Estimated by a model fitted to DFT

ML-predicted HSE06 run on α-quartz SiO2, N at an interstitial site with Ge substituting for Si as its nearest neighbour finished: pair binding energy at total charge -1 = 0.33 eV
surrogate HSE06 run on 3C-SiC, B_C substitutional defect paired with Fe at an interstitial site at nearest-neighbour distance finished: binding energy (positive if they attract) (B_C(-1) + Fe_i(+1) → B_C–Fe_i(0)) = 1.14 eV
estimated HSE06 run on bixbyite Sc2O3, I_O-V_O pair finished: complex binding energy, I_O(0) + v_O(0) → I_O–v_O(0) = 1.09 eV
ML-HSE06 run on β-Ga2O3, 1NN complex of an empty Ga lattice site with Y at a site normally held by Ga finished: pair binding energy (Y_Ga(0) + v_Ga(-1) → Y_Ga–v_Ga(-1)) = 0.43 eV
ML-predicted HSE06 run on HfZrO4 (space group Pc), Ta_Hf-N_i complex, an ordered alloy finished: charge-conserving binding energy for Ta_Hf(+1) + N_i(+3) → Ta_Hf–N_i(+4) = -0.02 eV
ML-estimated HSE06 run on rutile SnO2, C substituting for Sn in the first coordination shell of substitutional Si on the Sn site finished: binding energy at E_F = the conduction band's bottom = 0.66 eV
estimated HSE06 run on α-Al2O3, N on O's site next to Na on Al's site finished: binding energy for E_F pinned at the valence band's top = 3.23 eV
ML-HSE06 run on alpha-SnO, C-on-O substitution with a single Sn vacancy as its nearest neighbour finished: energy released by the reaction C_O(+4) + v_Sn(-2) + 2 h⁺ → C_O–v_Sn(+4) = 4.25 eV
ML-estimated HSE06 run on c-BAs, substitutional Al on the B site in the first coordination shell of As on the B sublattice finished: energy released by the reaction Al_B(0) + As_B(+1) → Al_B–As_B(+1) = 0.03 eV
ML-estimated HSE06 run on InGaZnO4 (space group P2/m), P on In's site next to a vacancy of O, an ordered alloy finished: complex binding energy, P_In(0) + v_O(0) → P_In–v_O(0) = 0.47 eV
surrogate HSE06 run on zinc-blende InP, B substituting for In paired with an extra, interstitial Li atom finished: binding energy (positive if they attract) (Fermi level at mid-gap) = 0.02 eV
estimated HSE06 run on baddeleyite (ZrO2), nitrogen replacing an oxygen atom next to an extra, interstitial sodium atom finished: binding energy (positive if they attract) (N_O(-1) + Na_i(+1) → N_O–Na_i(0)) = 0.34 eV
ML-predicted HSE06 run on Si2N2O (space group Cmc21), one Al atom in place of a host Si atom immediately neighbouring the Cu interstitial finished: binding energy (positive if they attract) (between neutral defects) = 5.4 eV
ML-HSE06 run on zinc-blende CdTe (space group F-43m), fluorine atom occupying a tellurium site next to a tellurium vacancy finished: binding energy with the Fermi level at mid-gap = -0.13 eV
ML-predicted HSE06 run on monoclinic HfO2 (space group P21/c), complex of a W atom occupying a Hf site and an extra, interstitial C atom finished: binding energy associated with W_Hf(+2) + C_i(+4) → W_Hf–C_i(+6) = -1.64 eV
surrogate HSE06 run on bixbyite In2O3, nearest-neighbor pair of Te in place of one O atom and B substituting for In finished: fixed-charge binding energy for B_In(0) + Te_O(+6) → B_In–Te_O(+6) = 2.29 eV
ML-estimated HSE06 run on zinc-blende ZnS, As on Zn's site next to Na on Zn's site finished: pair binding energy (As_Zn(+1) + Na_Zn(-1) → As_Zn–Na_Zn(0)) = 0.65 eV
estimated HSE06 run on β-Si3N4, complex of Ca on the Si site and a Li atom at an interstitial site finished: pair binding energy for a Fermi level at mid-gap = 1.81 eV
estimated HSE06 run on silicon, first-neighbour pair formed by a single K interstitial and interstitial Li finished: neutral-state association energy = -0.27 eV
ML-HSE06 run on diamond, nearest-neighbour pair of interstitial K and the V_C defect finished: complex binding energy for total charge -1 = 7.03 eV
ML-estimated HSE06 run on zinc-blende ZnSe, nearest-neighbor pair of Sc substituting for Zn and Mg substituting for Zn finished: binding energy (positive if they attract) (between neutral defects) = 0.06 eV
ML-predicted HSE06 run on BN (space group F-43m), vacancy left by a missing N atom directly beside a single Zn atom replacing B finished: neutral complex dissociation energy = 6.82 eV
surrogate HSE06 run on wurtzite AlN, P on N's site next to Sn on Al's site finished: neutral binding energy = 0.61 eV
ML-HSE06 run on zinc-blende GaSb (space group F-43m), single F interstitial as a nearest neighbour of Ti on the Ga sublattice finished: equilibrium binding energy at the valence band's top = 0.32 eV